Machine-learning estimates, not calculations

Crystal & Space group & System & Functional & Remark & Result \\
\hline
monoclinic ZrO2 & P21/c & 1NN complex of substitutional Nb on the Zr site with interstitial Co & ML-HSE06 & shallow levels aren't counted & energy of the +2/+1 transition above the valence band top 3.5 eV \\
monoclinic HfO2 & - & nearest-neighbour configuration of Ti occupying one Hf site and Be substituting for Hf & ML-predicted HSE06 & shallow levels aren't counted & location of ε(+2/+1) above the valence band edge 0.31 eV \\
4H-SiC & - & S_Si-Fe_i complex & ML-predicted HSE06 & shallow levels aren't counted & thermodynamic +3/+2 level above the valence band 0.57 eV \\
θ-Al2O3 & - & complex of a K atom occupying an Al site and a Cl atom at an interstitial site & estimated HSE06 & shallow levels aren't counted & ε(+1/0) above the valence band maximum 1.06 eV \\